Estimates, from a fitted model

# ML-estimated characteristic Debye temperature [kelvin]; ML-estimated formation enthalpy [eV/atom]; ML-estimated thermal conductivity [W/(m K)]
Be$_{33}$Mg$_{16}$Y$_{4}$ (space group I$\bar{4}$3d, cubic) is 707 -0.08 36.8
Rb$_{2}$SiSe$_{3}$ is 146 -1.17 0.75
Nb$_{3}$TiSb$_{6}$ is 333 -0.42 4.52
SnCaTe is 216 -1.07 13.7
Gd3Pt is 160 -0.72 3.31
Mn$_{3}$CdO$_{6}$ is 450 -1.86 2.82
Y$_{3}$B$_{2}$Pt$_{7}$ is 278 -0.98 19.4
ScMo$_{4}$Bi$_{2}$ is 267 -0.09 10.8
FeMnBaAs$_{2}$ is 269 -0.73 2.16
MgAs$_{2}$H$_{14}$C$_{4}$N$_{2}$O$_{6}$ is 317 -0.69 1.79
Eu2Ni4Ru2O11 is 412 -1.81 3.90
As$_{2}$Fe$_{3}$O$_{2}$Sr$_{2}$ is 287 -1.42 2.94
Hf8V4Pt4O9 is 323 -2.15 3.15
Ti$_{2}$Ni$_{2}$Sr$_{2}$Sb$_{2}$O is 253 -1.23 2.20
Ba$_{0.42}$Ni$_{4}$Sb$_{10.47}$Sn$_{1.53}$ (space group Im$\bar{3}$, cubic) is 256 -0.24 12.2
Zr$_{2}$Mg$_{6}$Ge$_{5}$ is 383 -0.47 8.5
Yb$_{2}$Pd (space group P6$_{3}$/mmc, hexagonal) is 150 -0.63 9.9
LaCrPO$_{0.97}$F$_{0.03}$ is 313 -2.11 3.42
AsO4CoCl3 (space group P1) is 215 -0.95 2.42
Zr$_{0.8}$Ti$_{0.2}$ is 267 -0.05 16.2
Co$_{2}$NbB$_{2}$ is 611 -0.55 28.7
CsYb2O2 is 214 -2.47 1.50
LaSi$_{6}$Sn$_{6}$ is 292 -0.11 19.2
Ga$_{6}$Sc$_{4}$Zr$_{6}$S$_{27}$ is 320 -1.59 1.55